RbMgAlS<sub>3</sub> (space group Cmcm, no. 63) by ML-r2SCAN shifted to the HSE06 gap => η<sub>max</sub> of an ideal 0.5 μm thick solar cell (direct transitions only) 0 %
YBi2TaO7 (space group Imma) by ML-r2SCAN shifted to the HSE06 gap => η<sub>max</sub> of an ideal 0.5 μm thick solar cell (direct transitions only) 1 %
Cs<sub>4</sub>NbPI<sub>4</sub>Cl<sub>8</sub> (space group I4/mmm, no. 139) by ML-r2SCAN+rVV10 shifted to the HSE06 gap => η<sub>max</sub> of an ideal 0.5 μm thick solar cell (direct transitions only) 18 %
AlI3 (space group R-3) by ML-r2SCAN+rVV10 shifted to the HSE06 gap => η<sub>max</sub> of an ideal 0.5 μm thick solar cell (direct transitions only) 1 %
CsScAgI<sub>2</sub>Cl<sub>4</sub> (space group P1, no. 1) by ML-r2SCAN+rVV10 shifted to the HSE06 gap => η<sub>max</sub> of an ideal 0.5 μm thick solar cell (direct transitions only) 26 %
Na<sub>10</sub>EuSn<sub>12</sub> (space group I-43m, no. 217) by ML-r2SCAN shifted to the HSE06 gap => η<sub>max</sub> of an ideal 0.5 μm thick solar cell (direct transitions only) 30 %
Y6UCd2PdO14 (space group Fm-3m) by ML-r2SCAN shifted to the HSE06 gap => η<sub>max</sub> of an ideal 0.5 μm thick solar cell (direct transitions only) 8 %
Li<sub>6</sub>MgTe<sub>4</sub> (space group P4<sub>2</sub>/nmc, no. 137) by ML-r2SCAN shifted to the HSE06 gap => η<sub>max</sub> of an ideal 0.5 μm thick solar cell (direct transitions only) 1 %
Rb2ThI5Cl (space group #1) by ML-r2SCAN+rVV10 shifted to the HSE06 gap => η<sub>max</sub> of an ideal 0.5 μm thick solar cell (direct transitions only) 0 %
Ba<sub>4</sub>Ti<sub>2</sub>Fe<sub>4</sub>CuS<sub>13</sub> (space group Fmm2, no. 42) by ML-r2SCAN shifted to the HSE06 gap => η<sub>max</sub> of an ideal 0.5 μm thick solar cell (direct transitions only) 25 %
ZnSb<sub>2</sub>F<sub>12</sub> (space group C2, no. 5) by ML-r2SCAN+rVV10 shifted to the HSE06 gap => η<sub>max</sub> of an ideal 0.5 μm thick solar cell (direct transitions only) 0 %
Pb2CdBr6 (space group Pmmn) by ML-r2SCAN shifted to the HSE06 gap + spin-orbit coupling => η<sub>max</sub> of an ideal 0.5 μm thick solar cell (direct transitions only) 1 %
AuVF<sub>6</sub> (space group Pmn2<sub>1</sub>, no. 31) by ML-r2SCAN shifted to the HSE06 gap + spin-orbit coupling => η<sub>max</sub> of an ideal 0.5 μm thick solar cell (direct transitions only) 13 %
S<sub>4</sub>Te<sub>3</sub>Po (space group R3m, no. 160) by ML-r2SCAN+rVV10 shifted to the HSE06 gap => η<sub>max</sub> of an ideal 0.5 μm thick solar cell (direct transitions only) 22 %
Tl3U4O12 (space group R-3m) by ML-r2SCAN+U shifted to the HSE06 gap => η<sub>max</sub> of an ideal 0.5 μm thick solar cell (direct transitions only) 6 %
BaCuIrO6 (space group #5) by ML-r2SCAN shifted to the HSE06 gap => η<sub>max</sub> of an ideal 0.5 μm thick solar cell (direct transitions only) 28 %
Ba3MnU2O9 (space group Cm) by ML-r2SCAN+U shifted to the HSE06 gap => η<sub>max</sub> of an ideal 0.5 μm thick solar cell (direct transitions only) 3 %
C6H12Cl4Be2N4 (space group Fddd) by ML-r2SCAN+rVV10 shifted to the HSE06 gap => η<sub>max</sub> of an ideal 0.5 μm thick solar cell (direct transitions only) 0 %
Ca<sub>5</sub>MnF<sub>12</sub> (space group C2/m, no. 12) by ML-r2SCAN shifted to the HSE06 gap + spin-orbit coupling => η<sub>max</sub> of an ideal 0.5 μm thick solar cell (direct transitions only) 0 %
KNa2TiI6 (space group #148) by ML-r2SCAN+U+rVV10 shifted to the HSE06 gap => η<sub>max</sub> of an ideal 0.5 μm thick solar cell (direct transitions only) 7 %
Rb<sub>3</sub>Tl<sub>3</sub>SnTe<sub>8</sub> (space group P-4m2, no. 115) by ML-r2SCAN shifted to the HSE06 gap => η<sub>max</sub> of an ideal 0.5 μm thick solar cell (direct transitions only) 19 %
YTl<sub>2</sub>Cr<sub>2</sub>F<sub>12</sub> (space group C2/c, no. 15) by ML-r2SCAN+U shifted to the HSE06 gap => η<sub>max</sub> of an ideal 0.5 μm thick solar cell (direct transitions only) 0 %
Ge<sub>8</sub>H<sub>8</sub>ClN<sub>3</sub>S (space group P-1, no. 2) by ML-r2SCAN+rVV10 shifted to the HSE06 gap => η<sub>max</sub> of an ideal 0.5 μm thick solar cell (direct transitions only) 8 %
Ba<sub>4</sub>GaNbO<sub>8</sub> (space group P2<sub>1</sub>/c, no. 14) by ML-r2SCAN shifted to the HSE06 gap => η<sub>max</sub> of an ideal 0.5 μm thick solar cell (direct transitions only) 0 %
Ag<sub>4</sub>HfO<sub>4</sub> (space group I-42m, no. 121) by ML-r2SCAN+rVV10 shifted to the HSE06 gap => η<sub>max</sub> of an ideal 0.5 μm thick solar cell (direct transitions only) 11 %
Cs<sub>12</sub>Al<sub>4</sub>Bi<sub>7</sub>Sb (space group Ibam, no. 72) by ML-r2SCAN+rVV10 shifted to the HSE06 gap => η<sub>max</sub> of an ideal 0.5 μm thick solar cell (direct transitions only) 26 %
YGaWO6 (space group P-31c) by ML-r2SCAN+U shifted to the HSE06 gap => η<sub>max</sub> of an ideal 0.5 μm thick solar cell (direct transitions only) 0 %
Rb2SmP2S7 (space group #5) by ML-r2SCAN+rVV10 shifted to the HSE06 gap => η<sub>max</sub> of an ideal 0.5 μm thick solar cell (direct transitions only) 1 %
Pr<sub>5</sub>N<sub>2</sub>Cl<sub>9</sub> (space group P-1, no. 2) by ML-r2SCAN shifted to the HSE06 gap => η<sub>max</sub> of an ideal 0.5 μm thick solar cell (direct transitions only) 0 %
USe2Br2 (space group #2) by ML-r2SCAN+rVV10 shifted to the HSE06 gap => η<sub>max</sub> of an ideal 0.5 μm thick solar cell (direct transitions only) 15 %
LiAc4AuO8 (space group Cmmm) by ML-r2SCAN shifted to the HSE06 gap => η<sub>max</sub> of an ideal 0.5 μm thick solar cell (direct transitions only) 1 %
Ra<sub>2</sub>MnSe<sub>2</sub>F<sub>2</sub> (space group P-4m2, no. 115) by ML-r2SCAN shifted to the HSE06 gap => η<sub>max</sub> of an ideal 0.5 μm thick solar cell (direct transitions only) 2 %